Machine-learning estimates, not calculations

Formula	Functional	Work of separation [J/m2]
GaAs (100) (F-43m) grown on LaSF (001) (P4/nmm)	estimated r2SCAN+rVV10	0.95